Estimates, from a fitted model

# ML-estimated volume per atom [Å³]; ML-estimated Debye temperature [K]; ML-estimated Young's modulus [gigapascals]
orthorhombic InCl3 [Pnma, #62] is 26, 167, 20
HgV3RbO9 is 15.8, 272, 54
CoH5C5N3ClO2 is 11.8, 294, 24
Al4Ti2Mg is 16.7, 559, 170
CdLuSb is 26, 210, 90
K5NiHO4 is 18.3, 270, 35
rhombohedral YAgSe2 [R-3m, #166] is 25, 213, 61
ZnAl2B2O6F2 is 10.1, 666, 190
Mo3ZrLi2O12 is 12.3, 379, 80
KSb3S2O12 is 14.7, 280, 50
Ni2Gd2SrO7 is 11.8, 420, 180
NiZn2F6 is 11.3, 431, 110
cubic Ir20Rb3 [Pm-3n, #223] is 16.7, 309, 320
cubic Rh4In13La3 [Pm-3n, #223] is 23, 230, 100
monoclinic ZnHf2Ba4H6B4O18 [C2/m, #12] is 11.6, 347, 90
Y2Sb12W3 is 24, 255, 120
Zn4Sc8Ba5O21 is 13.3, 453, 170
Pt2C2O7Re9H15 is 10.1, 301, 110
Ba2IrTaO6 is 13.5, 387, 210
KB3O5 is 11.8, 451, 64
Rh2FeMn is 13.7, 361, 210
Bi4Te3O4 is 22, 173, 57
RbH5Ti6PO3 is 11.4, 500, 150
Eu3S4O12F is 14.1, 319, 69